ML estimates (not calculations)

We ran ML-r2SCAN+rVV10 on amorphous Sb43As12Te45 (remark: a learned potential made the glass) and found that its mass density (ρ) is 5.9 g/cc.
When a (105) slab of V5TaC6 (C2/m, no. 12) is calculated with an ML model of the study of adsorption in HSE06+D4 (starting from r2SCAN's structures), the energy of adsorption of fluorine from D4-corrected HSE06 is -1.0 eV.
We ran ML-r²SCAN on In3Ti4Zr (P4/mmm, no. 123) and found that its estimated energy band gap is 0.0 eV.
When Ga–Se glass (31 at.% Ga and 69 at.% Se) is calculated with an ML model of a learned potential, the mass density (ρ) is 4.5 g/cc.